Surrogate-model predictions for materials that may not exist (not first-principles results).

ML-r2SCAN+rVV10 with HSE06 band edges run on β-Ta2N(0001)/cubic MnS(100) (remark: this method failed a lab check) finished: electron barrier = 0.92 eV
an ML model of a learned potential run on melt-quenched amorphous As29Te40Se31 finished: density = 4.97 g/cm³
ML-r²SCAN run on melt-quenched amorphous Mo86H14 (ρ = 2.056 g/cm³) (remark: a learned potential made the glass) finished: static dielectric constant = 16.5
ML-RPBE run on (100) orthorhombic TiGdO3 surface (Pnma) finished: adsorption energy of H by RPBE = -0.69 eV
ML-r2SCAN+rVV10 with HSE06 band edges run on Td-MoTe2/1L-WSi2N4 contact (remark: this method failed a lab check) finished: electron barrier = 1.68 eV
ML-r2SCAN with HSE06 band edges run on ZrZn2/O-terminated diamond(110) (remark: this method failed a lab check) finished: electron barrier = 3.58 eV
ML-r2SCAN+D3 run on melt-quenched amorphous Ge23Ga10Se37Te30 (remark: a learned potential made the glass) finished: formation energy = -0.16 eV/atom
ML-r²SCAN run on hexagonal GaHoO3 (P6_3cm) finished: mean lattice thermal conductivity with one isotope of each element at 300 K by the Boltzmann equation in r2SCAN = 13.3 W/(m K)
ML-r2SCAN+rVV10 with HSE06 band edges run on hexagonal CdSe(0001)A covered by cubic CuI(111)A finished: valence offset (film less substrate) = 0.77 eV
ML-r²SCAN run on Ba3Bi2Al2O3 (R32) finished: formation energy = -2.14 eV per atom
ML-r²SCAN run on monoclinic Sn4In4Si4AsP3 (P2_1) finished: electronic permittivity by r2SCAN = 12.9
an ML model of a dielectric-dependent hybrid+SOC run on junction between Pb0.5Sr0.5SnO3 and BaTi0.75Sn0.25O3 (substrate: NdScO3(001)) (remark: this method failed a lab check) finished: hole barrier from the first layer into the second = 0.51 eV
ML-HSE run on monoclinic GaRb3As2 (C2/c), missing gallium atom (remark: further charges may be stable) finished: transition level above valence band (+1/0) = 0.83 eV
ML-r2SCAN+rVV10 with HSE06 band edges run on cubic FeSi(110) covered by cubic Cs2TeBr6(100) finished: valence offset (film less substrate) = -0.92 eV
ML-r2SCAN+rVV10 run on monoclinic CuN4H12I4 (C2/m) finished: hole mass = 2.25 m_e
ML-r2SCAN+rVV10 run on tetragonal TaAgKCsS4 (I-4) finished: mean electron effective mass = 1.48 electron masses